Estimates, from a fitted model

For each compound: ML-estimated formation enthalpy [eV per atom]; ML-estimated thermal conductivity [W/(m K)]; ML-estimated volume per atom [Å^3]; ML-estimated Debye temperature [K]
TiMn -0.27 23 14.0 434
Pd2SeO4F2 -0.92 3.4 14.3 227
Pd5Si3 -0.65 21 14.1 304
GdNi2Sn2 -0.55 19 19.3 249
Tm4TlAg3S8 -1.53 0.9 22 223
IBr3 -0.16 0.76 35 111
BeMoO4 -2.32 4.8 13.7 396
Mg5Pb3 -0.14 4.9 26 216
Sr2Zn3PdO13Se3 -1.68 1.5 15.0 296
Cs2TmH5O5 -1.83 1.0 13.9 228
MgGe2O5 -2.30 7.3 10.5 615
Na3Tm2H9 -0.47 3.4 11.5 418
LaIr -0.65 22 23 165
cubic AlGaNi2 [Pm-3m] -0.56 65 12.0 394
Al4O9 -2.73 16 9.1 908
Mg9Ba4Li4F30 -3.85 2.2 12.2 435
Cu(HS)2 -0.22 3.5 14.1 289
ErBrO -3.28 3.7 20 230
K3SiRu4F19 -2.43 1.3 14.2 272
Li2Ge5 -0.14 14 19.1 320
ZrRuGe -0.86 15 16.4 402
La4Si3 -0.75 1.2 28 249
Ba3(PS4)2 -1.53 1.3 26 247
rubidium monophosphide -0.50 1.2 31 187
K6Mg3Mn4Fe3S16 -1.19 1.8 24 256
LiNa2O2 -1.55 4.6 11.8 520
YYbO3 -3.87 4.4 13.9 439
Sb3Se4 -0.25 0.9 28 176
Mn3F10 -2.61 3.2 12.6 324
lanthanum sulfobromide -2.46 1.1 28 224
K2TiO3 [Pnma] -2.68 2.2 16.8 365
MnAl13 [Fm-3c] -0.10 31 16.4 498